The ML-estimated shear modulus G associated with iron(III) selenide is 18.6 GPa.
> what's the room-temperature ML-estimated modulus of rigidity of HfNbV?
36.2 gigapascals
The material of interest, SrH4O3 (Pmc21), has an ML-estimated Hill shear modulus of 20.0 gigapascals.